Estimates, from a fitted model

Columns: ML-estimated enthalpy of formation ΔH_f [eV per atom]; ML-estimated Debye temperature [kelvins]
CoO₅SiY: -2.90 560
Cl₉Ga₅: -1.31 160
Y0.01La0.99O0.96: -3.12 350
Ca₂CoMoNb₂O₁₁: -2.68 440
BiCa₃: -0.68 220
Hg₂MgN₂: 0.07 210
Al₅Ni₂: -0.44 550
Ga₅O₃: -1.29 360